Compound & Space group & Functional & Result \\
\hline
Sn2ThN & P4/nmm & ML-r²SCAN, quasi-harmonic to first order & r²SCAN orientation-averaged coefficient of linear thermal expansion at room temperature 13.4 ×10⁻⁶ K⁻¹ \\
Sr6Na5Ge7 & P-3m1 & ML-r²SCAN, quasi-harmonic to first order & r²SCAN orientation-averaged coefficient of linear thermal expansion at room temperature 22.1 ×10⁻⁶ K⁻¹ \\
La4MnOS6 & P63mc & ML-r2SCAN & orientation-averaged linear expansion coefficient α(300 K) 13.3 ×10⁻⁶ K⁻¹ \\
Fe3Co & Pmma & ML-r²SCAN, quasi-harmonic to first order & r²SCAN orientation-averaged coefficient of linear thermal expansion at room temperature 10.2 ×10⁻⁶ K⁻¹ \\
Ta3Hf9CsN16 & P2/m & ML-r²SCAN, quasi-harmonic to first order & r²SCAN orientation-averaged coefficient of linear thermal expansion at room temperature 7.7 ×10⁻⁶ K⁻¹ \\
BeHg3Te4 & P-43m & ML-r²SCAN+rVV10 & orientation-averaged linear expansion coefficient α(300 K) 7.0 ×10⁻⁶ K⁻¹ \\
MgSn5As & P4/mmm & ML-r2SCAN & orientation-averaged linear expansion coefficient α(300 K) 19.1 ×10⁻⁶ K⁻¹ \\
YCaBaC14 & R3m & ML-r²SCAN, quasi-harmonic to first order & r²SCAN orientation-averaged coefficient of linear thermal expansion at room temperature 8.6 ×10⁻⁶ K⁻¹ \\
Co2LaP2 & I4/mmm & ML-r²SCAN, quasi-harmonic to first order & r²SCAN orientation-averaged coefficient of linear thermal expansion at room temperature 10.3 ×10⁻⁶ K⁻¹ \\
Ta3Na3KPO12 & P-1 & ML-r2SCAN & orientation-averaged linear expansion coefficient α(300 K) 13.2 ×10⁻⁶ K⁻¹ \\
Sr3Ga3SbV2O14 & P321 & ML-r2SCAN & orientation-averaged linear expansion coefficient α(300 K) 7.8 ×10⁻⁶ K⁻¹ \\
MgCr2S4 & Ama2 & ML-r²SCAN, quasi-harmonic to first order & r²SCAN orientation-averaged coefficient of linear thermal expansion at room temperature 7.8 ×10⁻⁶ K⁻¹ \\
CrN6 & P6/mmm & ML-r²SCAN+rVV10, quasi-harmonic to first order & r²SCAN orientation-averaged coefficient of linear thermal expansion at room temperature 24.0 ×10⁻⁶ K⁻¹ \\
Ta3CsS8 & P21/c & ML-r²SCAN, quasi-harmonic to first order & r²SCAN orientation-averaged coefficient of linear thermal expansion at room temperature 19.3 ×10⁻⁶ K⁻¹ \\
TaBe6SiNi4 & Cmcm & ML-r2SCAN & orientation-averaged linear expansion coefficient α(300 K) 9.2 ×10⁻⁶ K⁻¹ \\
Sr3Mg4Ni2O6 & P1 & ML-r2SCAN & orientation-averaged linear expansion coefficient α(300 K) 12.1 ×10⁻⁶ K⁻¹ \\